crystal; space group; case; functional; remark; transition level above valence band (0/-1) [eV]
Ca2AgBiS4; Fmm2; P on S's site; ML-HSE06; further charges may be stable; 0.1
Hf2ON2; No. 139; substitutional C on the N site; ML-r2SCAN with HSE06 band edges; further charges may be stable; 1.1
Ge4Se3S; No. 215; Se monovacancy; ML-DD-RSH-CAM; further charges may be stable; 0.7
strontium trisulfide; No. 113; substitutional N on the S site; ML-HSE06; further charges may be stable; 1.7
AgZn2BiS4; I-42m; N on S's site; ML-DD-RSH-CAM; further charges may be stable; 0.5
Li8N2Te; No. 109; substitutional S on the N site; ML-r2SCAN with HSE06 band edges; further charges may be stable; 3.3
4M-yttrium fluoroselenide; -; substitutional As on the Se site; ML-DD-RSH-CAM; further charges may be stable; 1.8
BiCuW2O8; No. 2; O monovacancy; ML-HSE06; further charges may be stable; 1.4
GeSeO3; Pnma; Li on Ge's site; ML-r2SCAN with HSE06 band edges; further charges may be stable; 0.7
Ca4TiSn3O12; No. 161; substitutional Li on the Ca site; ML-r2SCAN with HSE06 band edges; further charges may be stable; 1.1
Ga3AlN4; P-43m; Si on Al's site; ML-r2SCAN with HSE06 band edges; further charges may be stable; 4.0
NaSi3As3; Cmc21; Cr on Na's site; ML-r2SCAN with HSE06 band edges; further charges may be stable; 1.5